## β-Al0.25In0.25Ga1.5O3/β-In0.25Ga1.75O3 on β-Al0.25Ga1.75O3(−201)
an ML model of a dielectric-dependent hybrid + spin-orbit coupling results
remark: this method failed a lab check
CBO (β-In<sub>0.25</sub>Ga<sub>1.75</sub>O<sub>3</sub> relative to β-Al<sub>0.25</sub>In<sub>0.25</sub>Ga<sub>1.5</sub>O<sub>3</sub>): -0.2 eV

## BaCsPS<sub>4</sub> (#62), at 300 K
ML-r²SCAN+rVV10 results
κ<sub>L</sub> (isotopically pure): 0.6 W m-1 K-1